This document contains no calculations or measurements, only machine-learned estimates of what each named method would give. Some random noise has been added.

Note on the Fe_i defect in the interfacial region of HfZn2/Si(001) (remark: an idealized interface): bulk-to-interface transfer energy (dopant energy at the best interface site minus that in the semiconductor) with ML-r2SCAN is about -2.28 eV.
Next is substitutional Mg on the Sn site next to a single Pd atom replacing Sn in rutile SnO2, where ML-HSE06 puts the binding energy (energy released when two neutral defects form a neutral pair) at 0.4 eV.
If ML-HSE06 is used for the nearest-neighbour pair of an extra Co atom between lattice sites and the C_Ge substitutional defect in SiGe (F-43m), the resulting pair binding energy (neutral charge states, negative if unbound) is about 0.9 eV.
ML-HSE06 overall binding energy for a monovacancy with one P and two In substituted in its first shell in Ge (Fd-3m) (remark: all defects neutral): 3.44 eV.
Method: ML-HSE06; property: total cluster binding energy; structure: a complex of one vacancy and three Bi and one S on adjoining lattice sites in Ge (Fd-3m) (remark: all defects neutral); value: about 6.7 eV.
For the neutral-pair binding energy of the nearest-neighbour configuration of interstitial F and C occupying one Al site in LaAlO3 (R-3c), ML-HSE06 yields 5.1 eV.
Method: ML-r2SCAN+rVV10; property: work of separation after relaxation; structure: the W(110)/N-ended TaN(10-12) (tungsten carbide structure) interface with N at a coverage of 0.92 ML (remark: this method has passed no lab check, and failed one on pairs that react); value: 1.7 J/m2.
The ML-r2SCAN prediction for the interfacial segregation energy of a substitutional C atom placed at the V5Si3-on-Ge(001) interface (remark: an idealized interface) is -1.77 eV.
We consider the interface between Co(0001) and A-type sesquioxide-type La2O3(0001) containing P at an areal density of 7.5 nm^-2 (remark: not checked against measurements), for which the ML-r2SCAN work of separation (relaxed, with the impurity staying on whichever surface gives the lower energy) is about 0.7 J/m².
For the Mn interstitial directly beside the Zr_i defect in InP (F-43m), the binding energy (energy released when two neutral defects form a neutral pair) at the ML-HSE06 level of theory is 1.5 eV.
For the Cl interstitial in the interfacial region of Zn/Si(110) (remark: an idealized interface), the segregation energy expected from ML-r2SCAN is -2.2 eV.
System: substitutional Ba on the C site immediately neighbouring the C_i defect in C (remark: all defects neutral); functional: ML-HSE06; pair binding energy: about 3.13 eV.
The work of adhesion (energy per area to part the interface into relaxed surfaces, leaving the impurity where the energy is lower) for an interface holding Al at a dose of 1.1e15 cm^-2 between Ir(111) and M′-fergusonite-type YTaO4(010) (remark: not checked against measurements), according to ML-r2SCAN, is 1.1 J/m2.
